# Learned estimates of DFT results for known or invented materials (not first-principles results)

* Cu4TiAs2P2 (space group P3m1): ML-r2SCAN+rVV10 bulk modulus K 114 GPa
* In0.4375Al0.375Ga0.1875As/GaP on InP(001): ML-HSE06 + SOC (remark: this method failed a lab check) conduction band lineup (GaP measured from In0.4375Al0.375Ga0.1875As) 0.0 eV
* ZnCa3O4 (space group Cmmm): ML-r2SCAN0 (remark: without LO-TO splitting) highest-frequency Γ mode without LO–TO splitting 541 cm⁻¹
* SrO-terminated SrTiO3(001) covered by Os(0001): ML-r2SCAN+rVV10 (remark: this method failed a lab check) reversible work per unit area to separate the interface into two free surfaces 0.8 J m-2
* fcc Rh(100) deposited on monoclinic Li3TaO4(001): ML-r2SCAN+rVV10 (remark: this method failed a lab check) work per unit area to separate the interface into two free surfaces 1.3 J m-2
* Pd6NbTm (space group P4/mmm), (201) facet: ML-DFT-r2SCAN E_vac − EF 4.4 eV
* Ti6VZn5 (space group Cmmm): ML-DFT-r2SCAN Drude plasma frequency 1.9 eV
* GaCuSeS (space group I212121): ML-GW (G₀W₀@r2SCAN) estimated band gap Eg 1.2 eV
* AgCaSbTe3 (space group P21/m): ML-r2SCAN+rVV10 formation enthalpy -0.7 eV per atom
* TiNb2O7 (space group P1), (010) surface, from the bulk band edges: ML-DFT-r2SCAN ionisation energy 7.5 eV
* Pd13B2 (space group P-1), (212) facet: ML-DFT-r2SCAN E_vac − EF 5.0 eV
* vanadium ditelluride (space group P-3m1), (01-13) facet: ML-r2SCAN+rVV10 E_vac − EF 5.0 eV
* TaSbO4 (space group Cmcm): ML-DFT-r2SCAN electron effective mass 0.9 m_0
* Lu5Si3 on Cd2SeTe(001): ML-DFT-r2SCAN specific interface energy γi -0.9 J m-2
* SnPtRhAu (space group F-43m): ML-DFT-r2SCAN Drude plasma frequency 6.0 eV
* Zr6AgSe3 (space group P-4m2): ML-DFT-r2SCAN formation enthalpy -0.9 eV per atom
* AgZnBSe2S (space group Cmcm): ML-r2SCAN and r2SCAN+rVV10 ion-clamped dielectric constant 6.2
* monolayer WS2 on Cu3Au(111): ML-r2SCAN+rVV10 with HSE06 band edges (remark: this method failed a lab check) Schottky barrier Φn 0.6 eV
* amorphous SiO2/HfO2 stack with a layer of tantalum oxide: ML-DFT-r2SCAN (remark: a learned potential made the glass; this method failed a lab check; the HfO2 is largely crystalline) threshold voltage shift -0.22 V
* amorphous Ti46Zr36Nb18 oxide: ML-DFT-r2SCAN (remark: a learned potential made the glass) DC dielectric constant 27
* amorphous Si–B–Ca–O–N (24.4 at.% Si, 8.8 at.% B, 8.8 at.% Ca, 32.5 at.% O and 25.5 at.% N): ML-r2SCAN+rVV10 (remark: a learned potential made the glass) gravimetric density 2.6 g/cm^3
* CsRb3La4Se12S4 (space group P4/nbm): ML-r2SCAN+rVV10 estimated band gap Eg 1.0 eV
* Cu3Bi2AgO7 (space group P2/m): ML-DFT-r2SCAN formation enthalpy -0.8 eV per atom
* Zr5Ni10Ir2Rh3 (space group P6mm): ML-DFT-r2SCAN Drude plasma frequency 2.4 eV